# Properties predicted by machine learning for known or invented materials

Sr5Te4S [I4/mmm] by ML-r²SCAN+rVV10 => predicted minimum direct energy gap 2.13 eV
GaN4H10S2O8 [P-1] by ML-HSE06 => predicted minimum direct energy gap 6.90 eV